Estimates for ideal, clean interfaces

formula	functional	remark	result
tetragonal PdHg (101) grown on hexagonal Co (101̄1)	surrogate r2SCAN+rVV10	-	work per unit area to separate the interface into two free surfaces 2.73 J m⁻²
P63/mmc Cd(10-10) on I4/mcm SrS2(112)	surrogate r2SCAN+rVV10	this method failed a lab check: work of separation	work per unit area to separate the interface into two free surfaces 0.77 J m⁻²
cubic MnS (100) grown on tetragonal ZnF₂ (100)	surrogate r2SCAN+rVV10	-	work per unit area to separate the interface into two free surfaces 0.75 J m⁻²
I4/mcm Ir3Si(101) on Fm-3m NdTe(100)	surrogate r2SCAN+rVV10	-	work per unit area to separate the interface into two free surfaces 2.66 J m⁻²
tetragonal Pt₃Ge (112) grown on orthorhombic SrRuO₃ (100)	surrogate r2SCAN+rVV10	-	work per unit area to separate the interface into two free surfaces 2.59 J m⁻²
P6/mmm LaZn5(10-10) on P63/mmc Tm(10-10)	surrogate r2SCAN+rVV10	-	work per unit area to separate the interface into two free surfaces 2.87 J m⁻²
fcc Au (100) grown on tetragonal CuGaS₂ (110)	surrogate r2SCAN+rVV10	this method failed a lab check: work of separation	work per unit area to separate the interface into two free surfaces 1.14 J m⁻²
CsCl-type ThTe (110) grown on perovskite Ti₃AlC (100)	surrogate r2SCAN+rVV10	-	work per unit area to separate the interface into two free surfaces 2.14 J m⁻²
P63/mmc InSe(0001) on F-43m CdS(111)B	surrogate r2SCAN+rVV10	-	work per unit area to separate the interface into two free surfaces 0.37 J m⁻²
tetragonal NiSi₃P₄ (102) grown on antiperovskite K₃OI (110)	surrogate r2SCAN+rVV10	-	work per unit area to separate the interface into two free surfaces 0.43 J m⁻²
Hf (0001)/RuB₂ (110) interface	surrogate r2SCAN+rVV10	this method has passed no lab check, and failed one on pairs that react	reversible work per unit area to separate the interface into two free surfaces 5.38 J m⁻²
MoSi2-type TaNi₂ (110) grown on ε-GaSe (0001)	surrogate r2SCAN+rVV10	this method failed a lab check: work of separation	work per unit area to separate the interface into two free surfaces 0.82 J m⁻²
fcc Pb (100) grown on hexagonal MnTe (0001)	surrogate r2SCAN+rVV10	this method failed a lab check: work of separation	work per unit area to separate the interface into two free surfaces 0.56 J m⁻²
cubic Ge (100) grown on cubic RbBr (100)	surrogate r2SCAN+rVV10	-	work per unit area to separate the interface into two free surfaces 0.26 J m⁻²
tetragonal Sr₄As₂O (001) grown on tetragonal K₂UO₄ (001)	surrogate r2SCAN+rVV10	-	work per unit area to separate the interface into two free surfaces 0.53 J m⁻²
cubic BaZrO₃ (110) grown on trigonal B₂O₃ (011̄1)	surrogate r2SCAN+rVV10	-	work per unit area to separate the interface into two free surfaces 1.03 J m⁻²
Au (001)/PtSi (210) interface	surrogate r2SCAN+rVV10	this method has passed no lab check, and failed one on pairs that react	reversible work per unit area to separate the interface into two free surfaces 2.34 J m⁻²
P213 PtAl(110) on Fm-3m Au(110)	surrogate r2SCAN+rVV10	-	work per unit area to separate the interface into two free surfaces 2.96 J m⁻²
Ca (001)/rock salt-structured TaN (110) interface	surrogate r2SCAN+rVV10	this method has passed no lab check, and failed one on pairs that react	reversible work per unit area to separate the interface into two free surfaces 2.86 J m⁻²
cubic MgAu (100) grown on hexagonal GaS (0001)	surrogate r2SCAN+rVV10	this method failed a lab check: work of separation	work per unit area to separate the interface into two free surfaces 0.73 J m⁻²
fcc Al (100) grown on tetragonal Zr₃Te (100)	surrogate r2SCAN+rVV10	-	work per unit area to separate the interface into two free surfaces 2.66 J m⁻²
tetragonal Zr₃Te (110) grown on tetragonal Hf₂Ge (211)	surrogate r2SCAN+rVV10	-	work per unit area to separate the interface into two free surfaces 3.64 J m⁻²
rock-salt ThSe (100) grown on cubic LuNiSb (110)	surrogate r2SCAN+rVV10	this method failed a lab check: work of separation	work per unit area to separate the interface into two free surfaces 1.72 J m⁻²
TiSi₂ (010) (Cmcm) grown on rhombohedral PdCoO₂ (011̄5)	surrogate r2SCAN+rVV10	-	work per unit area to separate the interface into two free surfaces 4.23 J m⁻²
hexagonal Hf₅Ge₃ (101̄0) grown on orthorhombic LaGaO₃ (100)	surrogate r2SCAN+rVV10	this method failed a lab check: work of separation	work per unit area to separate the interface into two free surfaces 3.16 J m⁻²
CsCl-type SmRh (110) grown on cubic Y₂Ti₂O₇ (110)	surrogate r2SCAN+rVV10	this method failed a lab check: work of separation	work per unit area to separate the interface into two free surfaces 1.67 J m⁻²
hexagonal Ta₂GaC (0001) grown on rhombohedral CuInO₂ (112̄0)	surrogate r2SCAN+rVV10	this method failed a lab check: work of separation	work per unit area to separate the interface into two free surfaces 3.24 J m⁻²
Pnnm FeAs2(010) on Pnma CaTiO3(010)	surrogate r2SCAN+rVV10	-	work per unit area to separate the interface into two free surfaces 0.55 J m⁻²
Fm-3m GeTe(100) on P4mm PbTiO3(210)	surrogate r2SCAN+rVV10	-	work per unit area to separate the interface into two free surfaces 0.87 J m⁻²
bcc W (110) grown on chalcopyrite MgGeAs₂ (001)	surrogate r2SCAN+rVV10	this method failed a lab check: work of separation	work per unit area to separate the interface into two free surfaces 2.91 J m⁻²
fluorite-type RaF₂ (111) grown on rhombohedral YOF (0001)	surrogate r2SCAN+rVV10	-	work per unit area to separate the interface into two free surfaces 1.03 J m⁻²
TiN (001)/Li₂O (111) interface	surrogate r2SCAN+rVV10	this method failed a lab check: a work of adhesion's change between two substrates	reversible work per unit area to separate the interface into two free surfaces 0.86 J m⁻²